crystal	symmetry	system	theory	remark	result
amorphous Ni68Cu14B18	-	-	ML-r²SCAN	a learned potential made the glass	formation energy -0.02 eV/atom
CrV₇Al₄Ba₈F₄₄	I4/mmm, #139	-	ML-PBEsol+U	-	static εr 9.2
Rh₂Ge contact to Ga₂AsP(001)	-	-	ML-r2SCAN with HSE06 band edges	this method failed a lab check	barrier height ΦBn 1.14 eV
Pm-3m NdHg(110) on Cmc21 Si2N2O(010)	-	-	ML-r2SCAN+rVV10 with HSE06 band edges	this method failed a lab check; 4f levels left out	barrier height ΦBn 3.60 eV
amorphous Al60B22Si18 oxide	-	-	ML-r2SCAN+rVV10	a learned potential made the glass	formation energy -3.00 eV/atom
intermetallic Sc₄Ag₃Au₂	R3m, #160	-	ML-r²SCAN	-	shear modulus 30.8 GPa
intermetallic Sc₅Al₂Zn₅Ni₂	C2/c, #15	-	ML-r²SCAN	-	ħω_p 2.73 eV
glassy silicon phosphorus sodium lead oxide (Si₀.₆₈P₀.₂Na₀.₀₉Pb₀.₀₃O₁.₉₃₅)	-	-	ML-r2SCAN+rVV10	a learned potential made the glass	formation energy -2.76 eV/atom
FeV₃YCa₂O₁₁	P2₁2₁2₁, #19	-	ML-r2SCAN+U	-	estimated band-gap energy 0.62 eV
glassy Ta₂₁.₂Si₈Mg₅.₆O₄₆.₃N₁₈.₉	-	-	ML-r²SCAN	a learned potential made the glass	formation energy -2.31 eV/atom
NiSi₂O₅	C2/c, #15	-	ML-r2SCAN+U	without LO-TO splitting	highest-frequency Γ mode without LO–TO splitting 1109 cm-1
CaTiY₂O₆	R3̄, #148	-	ML-r²SCAN	-	static εr 26.1
Mn₂PSbO₆	P2₁/c, #14	-	ML-r2SCAN+U	-	average electron effective mass 0.55 m_0
GaAs0.25Sb0.75/In0.625Al0.125Ga0.25As on InP(001)	-	-	ML-HSE06 + SOC	this method failed a lab check	valence band offset Ev(first layer) − Ev(second layer) 0.67 eV
HoSbTe3	R-3m	-	ML-r²SCAN	-	shear modulus 13.6 GPa
BiSeI	P-3m1	(0001) surface	ML-r2SCAN+rVV10	-	VBM depth below vacuum 6.18 eV